Estimated by a model fitted to DFT

Within estimated HSE06, Ru on C's site next to Si on C's site in C (Fd-3m) is found to have a pair binding energy (positive if bound) for neutral defects of -0.53 eV.

Within estimated HSE06, the Nb_Si–F_O pair in sinoite (Si₂N₂O) is found to have a pair binding energy (positive if bound) for neutral defects of 2.29 eV.

Al on Ga's site next to interstitial Cr in beta-Ga2O3 (C2/m) was studied in estimated HSE06, where its pair binding energy (positive if bound) for EF at midgap equals 0 eV.

Within ML-estimated HSE06, the Se_Si–Mg_Si pair in 4H-SiC is found to have a pair binding energy (positive if bound) for Mg_Si′ + Se_Si•• ⇌ (Mg_Si-Se_Si)• of 1.27 eV.

The F_O–Ag_Sn pair in α-SnO (P4/nmm) was studied in estimated HSE06, where its pair binding energy (positive if bound) for Ag_Sn′ + F_O• ⇌ (Ag_Sn-F_O)× equals 0.48 eV.

The V_Zr–Al_Hf pair in ordered Hf₀.₅Zr₀.₅O₂ (Pc) (atomically ordered alloy) was studied in ML-estimated HSE06, where its pair binding energy (positive if bound) for neutral defects equals 1.06 eV.

Within surrogate HSE06, Ga on Al's site next to interstitial K in alpha-Al2O3 (R-3c) is found to have a pair binding energy (positive if bound) for EF at the CBM of 0.98 eV.

Within ML-estimated HSE06, Fe on Ti's site next to Sr on Ti's site in tetragonal SrTiO3 (I4/mcm) is found to have a pair binding energy (positive if bound) for neutral defects of 0.36 eV.

The Asᵢ–Nb_Ga pair in ZB GaAs was studied in surrogate HSE06, where its pair binding energy (positive if bound) for neutral defects equals 1.13 eV.

Be on Si's site next to Cd on Si's site in beta-Si3N4 (P63/m) was studied in ML-estimated HSE06, where its pair binding energy (positive if bound) for EF at the CBM equals -1.94 eV.

The Zn_Be–Si_Be pair in wurtzite BeO (P6₃mc) was studied in ML-predicted HSE06, where its pair binding energy (positive if bound) for Si_Be× + Zn_Be× ⇌ (Si_Be-Zn_Be)× equals 0.59 eV.

Within surrogate HSE06, Be on Hf's site next to interstitial vanadium (V, which isn't a vacancy) in HfO2 (Pca21) is found to have a pair binding energy (positive if bound) for Be_Hf′′ + vanadiumᵢ•• ⇌ (Be_Hf-vanadiumᵢ)× of 2.3 eV.